Estimated by a model fitted to DFT

P6/mmm ThNi2(10-11) on C2/c Ta6S(001) / ML-r2SCAN+rVV10 / work of separation 3.84 J/m²
P-62m Pd2Ge(10-10) on Fd-3m LaNi2(110) / ML-r2SCAN+rVV10 / work of separation 3.14 J/m²
Pm-3m ScPd3(110) on C2/m Al2O3(100) / ML-r2SCAN+rVV10 (remark: this method failed a lab check: work of separation) / work of separation 1.1 J/m²
HfSi2(010) (Cmcm) grown on NaCl(100) (Fm-3m) / ML-r2SCAN+rVV10 (remark: this method failed a lab check: work of separation) / work of separation 0.2 J/m²
YZn(100) (Pm-3m) grown on GaN(10-10) (P63mc) / ML-r2SCAN+rVV10 (remark: this method failed a lab check: work of separation) / work of separation 2.64 J/m²
Pt2Te3(0001) (R-3m) grown on PtCoO2(01-12) (R-3m) / ML-r2SCAN+rVV10 / work of separation 0.81 J/m²
Mo2N(100) (I41/amd) grown on PtGe2(010) (Pnnm) / ML-r2SCAN+rVV10 / work of separation 2.59 J/m²
IrGe(011) (Pnma) grown on ZrSi2(001) (Cmcm) / ML-r2SCAN+rVV10 / work of separation 2.68 J/m²
W(111) (Im-3m) grown on LaPd3(111) (Pm-3m) / ML-r2SCAN+rVV10 / work of separation 3.31 J/m²
NbSi2(10-10) (P6222) grown on HoTl(111) (Pm-3m) / ML-r2SCAN+rVV10 / work of separation 2.72 J/m²
Ta4AlC3(0001) (P63/mmc) grown on Ta(111) (Im-3m) / ML-r2SCAN+rVV10 / work of separation 4.33 J/m²
P4/mbm V3B2(100) on Pnna SnWO4(010) / ML-r2SCAN+rVV10 (remark: this method failed a lab check: work of separation) / work of separation 2.58 J/m²
TiAl3(101) (I4/mmm) grown on CaI2(0001) (P-3m1) / ML-r2SCAN+rVV10 (remark: this method failed a lab check: work of separation) / work of separation 0.32 J/m²
La(0001) (P63/mmc) grown on HoMg(110) (Pm-3m) / ML-r2SCAN+rVV10 / work of separation 1.78 J/m²
YRh2(110) (Fd-3m) grown on LiBr(110) (Fm-3m) / ML-r2SCAN+rVV10 (remark: this method failed a lab check: work of separation) / work of separation 0.86 J/m²
Ga2O3(01-12) (R-3c) grown on LaNbO4(110) (C2/c) / ML-r2SCAN+rVV10 / work of separation 1.29 J/m²
PdCu3(111) (Pm-3m) grown on Pt(111) (Fm-3m) / ML-r2SCAN+rVV10 / work of separation 3.83 J/m²
NdCd(110) (Pm-3m) grown on Cu(111) (Fm-3m) / ML-r2SCAN+rVV10 / work of separation 2.51 J/m²
Fm-3m LaS(100) on I4/m Hf5Te4(110) / ML-r2SCAN+rVV10 / work of separation 0.89 J/m²
I-4 Zr3Te(110) on Pnma NiGe(001) / ML-r2SCAN+rVV10 / work of separation 4.16 J/m²
ScPd3(100) (Pm-3m) grown on Zr(0001) (P63/mmc) / ML-r2SCAN+rVV10 / work of separation 4.59 J/m²
Fd-3m SrPd2(100) on P4/nmm PrOCl(001) / ML-r2SCAN+rVV10 (remark: this method failed a lab check: work of separation) / work of separation 0.69 J/m²
Pm-3m TiTc(100) on P42/nmc HfO2(001) / ML-r2SCAN+rVV10 (remark: this method failed a lab check: work of separation) / work of separation 1.97 J/m²
Mo2C(101) (Pbcn) grown on Pr2O2Te(101) (I4/mmm) / ML-r2SCAN+rVV10 (remark: this method failed a lab check: work of separation) / work of separation 1.81 J/m²
Pm-3m YbIn(110) on Fm-3m Li2Te(110) / ML-r2SCAN+rVV10 (remark: this method failed a lab check: work of separation) / work of separation 0.81 J/m²
P4/nmm InBi(001) on Pm-3n V3Si(100) / ML-r2SCAN+rVV10 / work of separation 1.99 J/m²
MnBi(10-10) (P63/mmc) grown on AgGaTe2(110) (I-42d) / ML-r2SCAN+rVV10 (remark: this method failed a lab check: work of separation) / work of separation 1.01 J/m²
WN(10-12) (P-6m2) grown on CuS(0001) (P63/mmc) / ML-r2SCAN+rVV10 / work of separation 3.17 J/m²
ScB12(110) (Fm-3m) grown on ZrO2(110) (Fm-3m) / ML-r2SCAN+rVV10 (remark: this method failed a lab check: work of separation) / work of separation 2.98 J/m²
Zn(0001) on ThO2(110) (fluorite structure) / ML-r2SCAN+rVV10 (remark: this method failed a lab check: a work of adhesion's change between two substrates) / work of separation 0.83 J/m²
Cu3Sn(001) (Pmmn) grown on MgO(100) (Fm-3m) / ML-r2SCAN+rVV10 (remark: this method failed a lab check: work of separation) / work of separation 0.51 J/m²
TiSe2(0001) (P-3m1) grown on ThN(111) (Fm-3m) / ML-r2SCAN+rVV10 / work of separation 3.01 J/m²